ML estimates for materials that may not exist (not first-principles results)

[ML-DFT (r2SCAN)] Bi/GaP(001) interface: γ_int = 0.8 J m⁻²
[ML-DFT (r2SCAN)] WIr3 on Ga2AsP(001): γ_int = 1.3 J m⁻²
[ML-DFT (r2SCAN)] Zr2Cu/AlGaN2(0001) interface: γ_int = -0.8 J m⁻²
[ML-DFT (r2SCAN)] PdGe/β-Ga2O3(100) interface: γ_int = 1.7 J m⁻²
[ML-DFT (r2SCAN)] CoSi/AlP(001) interface: γ_int = 1.9 J m⁻²
[ML-DFT (r2SCAN)] V3Sn/CdTe(110) interface: γ_int = 1.0 J m⁻²
[ML-DFT (r2SCAN)] Au3In/Ge(001) interface: γ_int = 0.5 J m⁻²
[ML-DFT (r2SCAN)] NiSb2/Si(110) interface: γ_int = 0.6 J m⁻²
[ML-DFT (r2SCAN)] Ni5Ga3/diamond(111) interface: γ_int = 3.4 J m⁻²
[ML-DFT (r2SCAN)] PtGe on ZnO(000-1): γ_int = 1.2 J m⁻²
[ML-DFT (r2SCAN)] ZrAl3/InAlP2(001) interface: γ_int = 0.6 J m⁻²
[ML-DFT (r2SCAN)] Ba/InGaP2(001) interface: γ_int = -2.2 J m⁻²
[ML-DFT (r2SCAN)] VNi2Ga on β-Ga2O3(001): γ_int = 1.4 J m⁻²
[ML-DFT (r2SCAN)] NbGe2 on ZnTe(001): γ_int = 1.2 J m⁻²
[ML-DFT (r2SCAN)] PdCu on CdTe(001): γ_int = 0.4 J m⁻²
[ML-DFT (r2SCAN)] PtSb/diamond(110) interface: γ_int = 4.3 J m⁻²
[ML-DFT (r2SCAN)] MgCu2/BAs(001) interface: γ_int = 0.6 J m⁻²
[ML-DFT (r2SCAN)] ScB12 on BeTe(001): γ_int = 1.5 J m⁻²
[ML-DFT (r2SCAN)] TiAl2 on GaAs(001): γ_int = 0.9 J m⁻²
[ML-DFT (r2SCAN)] Ru2B3/4H-SiC(0001) interface: γ_int = 1.2 J m⁻²
[ML-DFT (r2SCAN)] SrSi/ZnO(0001) interface: γ_int = -2.7 J m⁻²
[ML-DFT (r2SCAN)] YRh on BP(110): γ_int = 0.5 J m⁻²
[ML-DFT (r2SCAN)] Cr/CdTe(001) interface: γ_int = 1.8 J m⁻²
[ML-DFT (r2SCAN)] HfSi2/3C-SiC(110) interface: γ_int = 2.2 J m⁻²
[ML-DFT (r2SCAN)] Ti2Ga/CdTe(001) interface: γ_int = 0.5 J m⁻²
[ML-DFT (r2SCAN)] Sc2Pt/BeTe(110) interface: γ_int = -0.2 J m⁻²
[ML-DFT (r2SCAN)] Ta2C on AlP(110): γ_int = 1.3 J m⁻²
[ML-DFT (r2SCAN)] RhO2 on AlSb(110): γ_int = -5.8 J m⁻²
[ML-DFT (r2SCAN)] ScGe on AlGaAs2(110): γ_int = -0.1 J m⁻²
[ML-DFT (r2SCAN)] Ti3Ir/ZnTe(001) interface: γ_int = 0.5 J m⁻²
[ML-DFT (r2SCAN)] LuB2/3C-SiC(110) interface: γ_int = 2.6 J m⁻²
[ML-DFT (r2SCAN)] AuGa/BeTe(001) interface: γ_int = 0.6 J m⁻²